Estimates from a network trained on simulations for possibly hypothetical materials (not simulated directly):

At the ML-r2SCAN level, Ag4Ce3Fe2 (P-1, #2) shows a bulk modulus B of 64 GPa.

According to ML-r2SCAN, ordered Cs2Li2CuGaTe2.5S1.5 (C2, #5) has a bulk modulus B of 25.3 GPa.

According to ML-r2SCAN, CsZn2Ni2O4 (C2/m) has a bulk modulus B of 66 GPa.

At the ML-r2SCAN level, GeSb3Ti5 (P6_3/mcm, #193) shows a bulk modulus B of 120 GPa.